Estimates for ideal, clean interfaces

* sodalite-type Ca$_4$Al$_6$O$_{13}$(100) with a face-centered cubic Al(100) overlayer: estimated r²SCAN+rVV10 (remark: this method failed a lab check: work of separation) work of separation 0.74 J/m²
* Fm-3m Tl2PtCl6 (111) deposited on Fm-3m Rb2Te (111): estimated r²SCAN+rVV10 work of separation 0.31 J/m²